Machine-learning estimates for real and hypothetical materials (not calculations).

[ML-r²SCAN] cobalt containing dissolved boron at 800 kelvin: free energy of segregation to grain boundaries = -1.43 eV